Machine-learning estimates, not calculations

Within estimated HSE06 hybrid DFT, the F-Mg pair (F_i–Mg_Zr) in monoclinic hafnium zirconium oxide HfZrO4 (space group Pc, monoclinic) (compositionally ordered alloy) (remark: shallow levels aren't counted) is found to have an E(-3/-1) - E_VBM of 1.81 eV.
Within ML-estimated HSE06 hybrid DFT, Ge on Si's site next to interstitial Be in 4H-SiC (space group P63mc) (remark: shallow levels aren't counted) is found to have an E(0/+2) - E_VBM of 2.04 eV.
The Li-Fe pair (Li_i–Fe_Si) in alpha-quartz SiO2 was studied in estimated HSE06 hybrid DFT (remark: shallow levels aren't counted), where its E(-2/0) - E_VBM equals 7.36 eV.
The Zn-Al pair (Zn_Si–Al_Si) in diamond cubic Si was studied in ML-estimated HSE06 hybrid DFT (remark: shallow levels aren't counted), where its E(-1/0) - E_VBM equals 0.28 eV.
The Ga-Cu pair (Ga_Si–Cu_Hf) in tetragonal HfSiO4 (space group I4_1/amd, tetragonal) was studied in estimated HSE06 hybrid DFT (remark: shallow levels aren't counted), where its E(-2/-1) - E_VBM equals 1.5 eV.
The P-Cl pair (P_O–Cl_O) in α-Al2O3 was studied in estimated HSE06 hybrid DFT (remark: shallow levels aren't counted), where its E(+2/+3) - E_VBM equals 1.63 eV.
Within estimated HSE06 hybrid DFT, the vacancy-Ta pair (V_Ga–Ta_Ga) in wurtzite GaN (remark: shallow levels aren't counted) is found to have an E(-1/0) - E_VBM of 1.52 eV.
The S-Cl pair (S_N–Cl_N) in w-AlN was studied in surrogate HSE06 hybrid DFT (remark: shallow levels aren't counted), where its E(0/+1) - E_VBM equals 5.23 eV.
Within surrogate HSE06 hybrid DFT, the H-As pair (H_i–As_O) in monoclinic Ga2O3 (remark: shallow levels aren't counted) is found to have an E(+4/+6) - E_VBM of 0.77 eV.
Within estimated HSE06 hybrid DFT, the Zn-Ca pair (Zn_Ga–Ca_Ga) in zinc-blende GaAs (remark: shallow levels aren't counted) is found to have an E(-2/-1) - E_VBM of 0.29 eV.
The Be-Ca pair (Be_i–Ca_Hf) in monoclinic HfO2 was studied in surrogate HSE06 hybrid DFT (remark: shallow levels aren't counted), where its E(0/+2) - E_VBM equals 0.64 eV.